A fitted model's guesses for possibly hypothetical materials (not first-principles results).

HfZr2O6 (C2/m) | ML-r2SCAN with spin–orbit coupling | r2SCAN gap with the coupling: 4.32 eV
monoclinic SbSe6IF6 (P2/c) | ML-r2SCAN with spin–orbit coupling | r2SCAN gap with the coupling: 1.63 eV
triclinic C2H5N3NaO4PaS (P-1) | ML-r2SCAN with spin–orbit coupling | r2SCAN gap with the coupling: 2.20 eV
monoclinic magnesium ditantalate (MgTa2O6) (C2/m) | ML-r2SCAN with spin–orbit coupling | r2SCAN gap with the coupling: 4.59 eV
monoclinic Na2CaPbO4 (P2/m) | ML-r2SCAN with spin–orbit coupling | r2SCAN gap with the coupling: 1.61 eV
orthorhombic B7H5CaNO5 (Pmm2) | ML-r2SCAN with spin–orbit coupling | r2SCAN gap with the coupling: 4.01 eV
monoclinic CsCS2F (P2_1/m) | ML-r2SCAN with spin–orbit coupling | r2SCAN gap with the coupling: 3.35 eV
MgLuCoO4 (I4mm) | ML-r2SCAN with spin–orbit coupling | r2SCAN gap with the coupling: 1.23 eV
monoclinic Cs2ZrW3O12 (C2) | ML-r2SCAN with spin–orbit coupling | r2SCAN gap with the coupling: 3.36 eV
Yb2UO6 (Immm) | ML-r2SCAN with spin–orbit coupling | r2SCAN gap with the coupling: 0.52 eV
triclinic BaAg2Hg2Ge2O8 (P-1) | ML-r2SCAN with spin–orbit coupling | r2SCAN gap with the coupling: 1.02 eV
cubic Cd3S2Cl2 (I2_13) | ML-r2SCAN with spin–orbit coupling | r2SCAN gap with the coupling: 2.68 eV